Tl2CoF6 (No. 216)
functional: ML-DFT (r2SCAN)
mh: 3.6 mₑ

Pd7V (No. 225), (100) facet
functional: ML-DFT (r2SCAN)
r2SCAN-calculated adsorption energy E_ads for CO: -1.92 eV